ML estimates for real and hypothetical materials (not first-principles results).

1. amorphous Ge74Ta14Al12 oxide: ML-DFT-HSE06 (remark: a learned potential made the glass) predicted bandgap with tail states 4.8 eV
2. amorphous Sr44Si39Ta17 oxynitride with 35% N: ML-DFT-HSE06 (remark: a learned potential made the glass) predicted bandgap with tail states 3.8 eV
3. amorphous Si73Al22Ta5 oxide: ML-DFT-r2SCAN (remark: a learned potential made the glass) predicted bandgap with tail states 4.4 eV
4. amorphous Ga9Ge7Se84: ML-DFT-HSE06 (remark: a learned potential made the glass) predicted band gap (tail states excluded) 2.0 eV
5. amorphous Si70Ti15Al15 oxide: ML-DFT-r2SCAN (remark: a learned potential made the glass) predicted bandgap with tail states 3.3 eV
6. a-Te-Se-S-Ge (21 at.% Se, 16 at.% S and 13 at.% Ge, balance Te): ML-r²SCAN+D3 (remark: a learned potential made the glass) predicted band gap (tail states excluded) 1.2 eV
7. amorphous silicon strontium magnesium lanthanum oxide (Sr/(Si+Sr+Mg+La) = 0.2, Mg/(Si+Sr+Mg+La) = 0.06, La/(Si+Sr+Mg+La) = 0.05): ML-DFT-HSE06 (remark: a learned potential made the glass) predicted bandgap with tail states 5.6 eV
8. amorphous silicon scandium yttrium oxide (Si0.81Sc0.15Y0.04O1.905): ML-DFT-HSE06 (remark: a learned potential made the glass) predicted bandgap with tail states 5.9 eV
9. amorphous magnesium silicon yttrium oxide (Si/(Mg+Si+Y) = 0.22, Y/(Mg+Si+Y) = 0.11): ML-DFT-HSE06 (remark: a learned potential made the glass) predicted bandgap with tail states 5.0 eV
10. a-SiAlScON (27.1 at.% Si, 5.7 at.% Al, 4.9 at.% Sc, 46.7 at.% O and 15.6 at.% N): ML-DFT-r2SCAN (remark: a learned potential made the glass) predicted bandgap with tail states 3.3 eV
11. amorphous Al74Sr24Si2 oxide: ML-DFT-HSE06 (remark: a learned potential made the glass) predicted bandgap with tail states 5.0 eV
12. a-YGeAlTiON (15.7 at.% Y, 14.1 at.% Ge, 8.5 at.% Al, 2 at.% Ti, 41.8 at.% O and 17.9 at.% N): ML-DFT-HSE06 (remark: a learned potential made the glass) predicted bandgap with tail states 3.8 eV